Estimated by a model fitted to DFT

We ran ML-hybrid DFT (HSE06) on migration of the La interstitial in hexagonal SiC (P6_3mc) (4H, q = +1) and found that its migration barrier is 2.35 eV.